These calculated values have been blurred a little, so none is exact.

Here the charge-state transition level (3+/5+) referenced to the VBM for a complex of O-site S and O-site N (SO–NO) in monoclinic hafnia (P2_1/c, No. 14) (remark: N_O–S_O(+5) may not be converged; the host may rearrange around N_O–S_O(+3); a level of N_O–S_O may be missing) is given by approximate r²SCAN as about 0.67 eV.
Approximate HSE | Mg on Al's site next to Sr on La's site in rhombohedral LaAlO3 (R-3c) (remark: the host may rearrange around Mg_Al–Sr_La(+2); the host may rearrange around Mg_Al–Sr_La(+1)) | charge-state transition level (+/2+) referenced to the VBM | -0.18 eV
For a complex of Al-site Si and Al-site Ge (SiAl–GeAl) in sapphire (aluminum oxide), approximate HSE gives the charge-state transition level (0/2+) referenced to the VBM as about 4.24 eV.
Here the charge-state transition level (-/0) referenced to the VBM for a vacancy of Si next to interstitial Li in diamond cubic Si (Fd-3m) (remark: the atom fills the vacancy) is given by approximate HSE as 0.93 eV.
At the approximate r²SCAN level, the charge-state transition level (2-/0) referenced to the VBM for a complex of H at an interstitial site and Al-site Mg (H_i–Mg_Al) in rhombohedral LAO (R-3c, No. 167) is about 3.6 eV.
Question: For a complex of an O vacancy defect and O-site N (VO–NO) in monoclinic zirconium dioxide (remark: the host may rearrange around N_O–v_O(+7); N_O–v_O(+7) may not be converged; N_O–v_O(+6) may not be converged), what is the charge-state transition level (6+/7+) referenced to the VBM in approximate r²SCAN? Answer: about 0.0 eV.
With approximate r²SCAN, the charge-state transition level (3-/2-) referenced to the VBM for a complex of an O interstitial and Zr-site Nb (O_i–Nb_Zr) in baddeleyite (zirconium dioxide) (remark: Nb_Zr–O_i(-3) is lower with its parts further apart; the host may rearrange around Nb_Zr–O_i(-3)) is about 4.3 eV.
The approximate PBE0 prediction for the charge-state transition level (-/+) referenced to the VBM of a complex of H at an interstitial site and Al-site Ga (H_i–Ga_Al) in θ-aluminum oxide is about 5.1 eV.
For a complex of Si-site Ti and a Si-on-C antisite (TiSi–SiC) in 4H-silicon carbide, the approximate r²SCAN charge-state transition level (+/3+) referenced to the VBM is -0.6 eV.
The approximate PBE0 charge-state transition level (-/0) referenced to the VBM for a complex of Al-site Mg and Al-site La (MgAl–LaAl) in corundum (aluminum oxide) is about 1.65 eV.
The short answer is that the approximate PBE0 charge-state transition level (2+/4+) referenced to the VBM for a complex of an O vacancy defect and an O vacancy defect (VO–VO) in quartz (silicon dioxide) (P3_221, No. 154) (remark: v_O–v_O(+4) may not be converged; v_O–v_O(+2) may not be converged) is 2.95 eV.
